Machine-learning estimates, not calculations

Si3N4 (10−10) (α-silicon nitride type) with a Fe (110) overlayer by ML-predicted r²SCAN+rVV10 (remark: this method failed its lab check) → work of separation W_sep 2.7 J m⁻²
cubic PbS (111)/trigonal CaZn2As2 (0001) stack by ML-predicted r²SCAN+rVV10 → work of separation W_sep 0.5 J m⁻²
cubic SrMg (100)/rhombohedral RbSmS2 (0001) stack by ML-predicted r²SCAN+rVV10 (remark: this method failed a lab check: work of separation) → work of separation W_sep 0.2 J m⁻²
C-terminated antiperovskite-structured Ti3AlC (111) with a Zn (0001) overlayer by ML-predicted r²SCAN+rVV10 (remark: this method has passed no lab check, and failed one on pairs that react) → work of separation W_sep 2.2 J m⁻²
monoclinic CuAl (10-1)/rhombohedral PdCoO2 (0001) stack by ML-predicted r²SCAN+rVV10 → work of separation W_sep 4.8 J m⁻²
cubic La (110)/tetragonal TiAl3 (001) stack by ML-predicted r²SCAN+rVV10 → work of separation W_sep 2.3 J m⁻²
monoclinic Lu2WO6 (101)/rhombohedral B6As (0001) stack by ML-predicted r²SCAN+rVV10 → work of separation W_sep 2.9 J m⁻²
orthorhombic SrBi2Ta2O9 (100)/PbFCl-type NdOCl (001) stack by ML-predicted r²SCAN+rVV10 → work of separation W_sep 0.9 J m⁻²
Fm-3m Ag(110) on Fm-3m SrF2(110) by ML-predicted r²SCAN+rVV10 (remark: this method failed a lab check: work of separation) → work of separation W_sep 0.7 J m⁻²
Pm-3m TiRe(110) on P213 CoSi(110) by ML-predicted r²SCAN+rVV10 → work of separation W_sep 4.9 J m⁻²
cubic CdF2 (110)/zinc-blende BeTe (110) stack by ML-predicted r²SCAN+rVV10 → work of separation W_sep 1.7 J m⁻²
cubic LaMg2 (110)/rhombohedral RbSmO2 (0001) stack by ML-predicted r²SCAN+rVV10 (remark: this method failed a lab check: work of separation) → work of separation W_sep 0.3 J m⁻²